Predictions of a model fitted to DFT for known or invented materials (not first-principles results)

With ML-r2SCAN+rVV10, we obtain for monoclinic Cu2Mo2Te5 [P2_1/m, no. 11] a formation energy of -0.2 eV per atom.
Calculations on orthorhombic Sr3Nb4N8Te [Pmna, no. 53] with ML-GGA-PBEsol yield a shear modulus of 34 GPa.
With ML-r2SCAN+rVV10, we obtain for Pm-3m YbIn(111) on Amm2 BaTiO3(010) (remark: this method failed a lab check) a work of separation of 1.9 J/m².
With ML-r²SCAN, we obtain for a crystalline RhW/amorphous ZrO2 stack (remark: a learned potential made the glass) a unrelaxed work of separation of 2.9 J/m².
With ML-r2SCAN+rVV10 with HSE06 band edges, we obtain for a film of Zr(0001) on LiTaO3(10−10) an electron barrier of 0.7 eV.
Calculations on amorphous (Sc2O3)0.235(HfO2)0.42(SiO2)0.198(ZrO2)0.148 with ML-r2SCAN+rVV10 (remark: a learned potential made the glass) yield a formation energy of -3.6 eV/atom.
Calculations on monoclinic K2MnBr4 [P2_1/m, no. 11] with ML-HSE yield an estimated band gap of 4.8 eV.
Calculations on an AuY/amorphous HfO2 stack, with 7 interfacial O atoms per nm² with ML-r²SCAN (remark: a learned potential made the glass) yield a unrelaxed work of separation of 3.8 J/m².
Calculations on tetragonal TiCuGeGa [P4/nmm, no. 129] with ML-r²SCAN yield a plasma frequency of 4.6 eV.
With ML-r²SCAN, we obtain for Pb3Ru on amorphous SiO2 (remark: a learned potential made the glass; this method failed a lab check) an effective work function of 3.9 eV.
With ML-r²SCAN, we obtain for monoclinic Ba3CaHfTi7O20 [Pc, no. 7] (remark: without LO-TO splitting) a highest zone-center phonon frequency of 870 cm⁻¹.
With ML-r2SCAN+D3, we obtain for amorphous As85Sb15 (at.%) (remark: a learned potential made the glass) an estimated gap without tail states of 1.2 eV.
With ML-r²SCAN, we obtain for a single Hf ↔ Ti site swap in tetragonal CaHf3Ti9C13 [P4/mmm, no. 123] (charge: 0) an energy to exchange two nearby atoms of -0.3 eV.
Calculations on triclinic Y12MoOsPt10I10 [P-1, no. 2] with ML-r2SCAN+rVV10 yield a bulk modulus of 38 GPa.
Calculations on orthorhombic Nb4Al [Fmmm, no. 69] with ML-r²SCAN yield a shear modulus of 53 GPa.
With ML-r²SCAN, we obtain for diamond(111) contacted by CuAl2 an interface energy of 2.9 J/m².
With ML-r²SCAN, we obtain for a monoclinic Mg2InSi2N5(001) slab [C2, no. 5] an ionization potential of 4.6 eV.
Calculations on orthorhombic TaFeN [Cmmm, no. 65] with ML-r²SCAN yield a resistivity at 300 K of 36 μΩ cm.
With ML-r2SCAN+rVV10 with HSE06 band edges, we obtain for a P6_3/mmc Ti(0001)/Fm-3m Li2O(111) stack (remark: this method failed a lab check) an electron barrier of 2.8 eV.
Calculations on a monoclinic Hf3MoO(010) slab [Cm, no. 8] with ML-r²SCAN yield a surface energy of 2.1 J/m².
With ML-r2SCAN and r2SCAN+rVV10, we obtain for CaSc2Te4 [Fd-3m] a static dielectric constant of 14.
With ML-r²SCAN, we obtain for triclinic Sr4B6O12S [P-1, no. 2] a mean lattice thermal conductivity with one isotope of each element at 300 K by the Boltzmann equation in r2SCAN of 2.0 W/(m K).
Calculations on 1L-WSSe (Se side down) contacted by Pd(110) with ML-r2SCAN+rVV10 yield a unrelaxed work of separation of 1.3 J/m².
Calculations on monoclinic Cs2SrSiO4 [P2_1/c, no. 14] with ML-r²SCAN yield a shear modulus of 17 GPa.